# Surrogate-model predictions for known or invented materials (not calculations)

Q: What does ML-hybrid DFT (HSE06) give for the (130) surface of Cs2MgZrO4 (space group I-4) (from the bulk band edges)?
A: The valence band maximum below the vacuum level is 5.32 eV.

Q: What does ML-hybrid DFT (HSE06) give for a silicon dopant on an aluminum site in SrAl2C2 (space group P-3m1, trigonal) (remark: further charges may be stable)?
A: The ε(0/+) − E_v is 1.36 eV.

Task: estimate the ML-HSE06 + spin-orbit coupling result for the junction between AlAs and In0.25Al0.75As0.6875Sb0.3125, pseudomorphic on InP(001) (remark: this method failed a lab check).
Answer: barrier height for electrons going from AlAs to In0.25Al0.75As0.6875Sb0.3125 0.35 eV

Task: estimate the ML-r2SCAN+rVV10 result for hexagonal Pm (0001) covered by rhombohedral Ni3Se2 (10-11) (remark: this method failed a lab check).
Answer: ideal work of separation (W_sep) 2.91 J/m^2

Q: What does ML-r2SCAN+D4 give for the MoO2I2(130) surface (space group I4/m, tetragonal)?
A: The surface energy per unit area is 0.14 J/m^2.

Task: estimate the ML-HSE06 + spin-orbit coupling result for the junction between In0.75Ga0.25As and Al0.125Ga0.875As, pseudomorphic on InP(001) (remark: this method failed a lab check).
Answer: barrier height for electrons going from In0.75Ga0.25As to Al0.125Ga0.875As 0.43 eV

Task: estimate the ML-hybrid DFT (HSE06) result for Ge2SiSe4 (space group P21/c, monoclinic).
Answer: estimated VBM–CBM gap 2.25 eV

Q: What does ML-HSE06 + spin-orbit coupling give for the junction between GaAs0.8125P0.1875 and AlAs0.375Sb0.625, pseudomorphic on GaAs(110) (remark: this method failed a lab check)?
A: The barrier height for electrons going from GaAs0.8125P0.1875 to AlAs0.375Sb0.625 is -0.22 eV.

Task: estimate the ML-DFT (r2SCAN) result for La2CuAu2Ge (space group P-6m2, hexagonal).
Answer: estimated VBM–CBM gap 0.00 eV

Task: estimate the ML model of a learned potential result for melt-quenched amorphous Si24.8Y11.1O59.6N4.5.
Answer: ρ 3.24 g cm⁻³

Task: estimate the ML-r2SCAN+rVV10 result for CdZnBe2Te4 (space group I-4).
Answer: rigidity modulus 27.7 GPa

Q: What does ML-DFT (r2SCAN) give for melt-quenched amorphous Si32.5Mg5.3O46N16.2 (remark: a learned potential made the glass)?
A: The estimated electronic band gap taking tail states into account is 3.71 eV.